PrNiZnAl3 [P-6m2]
functional: ML-r²SCAN
room-temperature resistivity: 22.7 uOhm cm

Ag₂Sb [No. 129]
functional: ML-r²SCAN
room-temperature resistivity: 15.6 uOhm cm